Fr2TcBr4F2 (C2/m, No. 12) | ML-r2SCAN+rVV10 shifted to the HSE06 gap | lowest photon energy with direct absorption coefficient α_dir ≥ 10 μm⁻¹: 3.4 eV
lutetium orthoniobate (P2/c, No. 13) | ML-DFT (r2SCAN) | F_vib(1000 K): -216 meV per atom
Mo3GaN5 (P6_3/mmc, No. 194) | ML-DFT (r2SCAN) | average volume per atom: 10 Å³/atom
Ba2CoNi8OsO15 (P-1, No. 2) | ML-r2SCAN+U | minimum lattice thermal conductivity κ_min: 1.3 W/m·K